Task: estimate the ML-DFT (r2SCAN) result for Sn6Ti3Ag (P-6m2, hexagonal).
Answer: energy of the lowest plasmon mode 14.5 eV

Q: What does ML-DFT (r2SCAN) give for Al2Yb (P63/mmc, hexagonal)?
A: The ρλ is 16.2 ×10⁻¹⁶ Ω m².